Predictions of a model fitted to DFT for real and hypothetical materials (not simulated directly).

ML-r2SCAN meta-GGA gives Pt₂Y₅O₁₂ [C2/m, #12] a shear wave velocity of 3.2 km s⁻¹.
ML-r2SCAN meta-GGA predicts that InRh₂Hf₂ [P4/mbm, #127] has a shear wave velocity of 2.2 km s⁻¹.
ML-r2SCAN meta-GGA gives Ca4Ag3Au [Pmm2] a shear wave velocity of 1.8 km s⁻¹.
ML-r2SCAN meta-GGA gives SbTe [I4₁md, #109] a shear wave velocity of 1.5 km s⁻¹.
ML-r2SCAN meta-GGA predicts that Y₂GeNbN₅ [Cmc2₁, #36] has a shear wave velocity of 4.1 km s⁻¹.
ML-r2SCAN meta-GGA gives Hf6Ce2N [P42/mnm] a shear wave velocity of 2.2 km s⁻¹.
ML-r2SCAN meta-GGA predicts that Ca3Mg4Al2 [C2/m] has a shear wave velocity of 3.4 km s⁻¹.
ML-r2SCAN meta-GGA predicts that Sn₂Pd₉Ti [P4/mmm, #123] has a shear wave velocity of 2.5 km s⁻¹.
ML-r2SCAN meta-GGA predicts that Ga₅Co₂Ca [Immm, #71] has a shear wave velocity of 2.4 km s⁻¹.
ML-r2SCAN meta-GGA gives WMo₁₄Ni₃Sc₉ [P3m1, #156] a shear wave velocity of 2.8 km s⁻¹.
ML-r2SCAN meta-GGA predicts that AuLa₄Si₃ [Pmm2, #25] has a shear wave velocity of 2.1 km s⁻¹.
ML-r2SCAN meta-GGA predicts that Cu₉In₂Hf [R-3m, #166] has a shear wave velocity of 2.2 km s⁻¹.
ML-r2SCAN+rVV10 gives SnCa₃Sr₃P₂Se₃ [C2/m, #12] a shear wave velocity of 2.8 km s⁻¹.
ML-r2SCAN+rVV10 predicts that InNa₃S₃ [C2/m, #12] has a shear wave velocity of 1.9 km s⁻¹.
ML-r2SCAN meta-GGA gives CuNbZr₆ [I4/mmm, #139] a shear wave velocity of 2.2 km s⁻¹.
ML-r2SCAN+U gives FeSr₂AsO₆ [P4/mmm, #123] a shear wave velocity of 4.3 km s⁻¹.